Calculated results with some random noise added

hexagonal La2O3, vacancy–vacancy complex (Va_O–Va_O) / approximate HSE / (2-/3-) CTL above the VBM: 5.2 eV
wurtzite GaN (P63mc), B on Ga's site next to interstitial N / approximate HSE / (1+/0) CTL above the VBM: 1.38 eV
2H-WSe2, vacancy–Cl complex (Va_W–Cl_Se) / approximate HSE (remark: at or just beyond a band edge in HSE06) / (1+/0) CTL above the VBM: 0.1 eV
w-AlN, vacancy–Be complex (Va_Al–Be_Al) / approximate HSE (remark: Be_Al–v_Al(+2) can rearrange into a lower defect; the host may rearrange around Be_Al–v_Al(+2); Be_Al–v_Al(+1) can rearrange into a lower defect; the host may rearrange around Be_Al–v_Al(+1); Be_Al–v_Al can rearrange into a lower defect) / (2+/1+) CTL above the VBM: 1.28 eV